According to ML-r2SCAN, RbGa5Se8 (C2/m) has an estimated Eg (direct) of 1.6 eV. At the ML-r2SCAN+rVV10 level, a (100) slab of LiBeSb (F-43m) (from the bulk band edges) shows an electron affinity of 2.8 eV.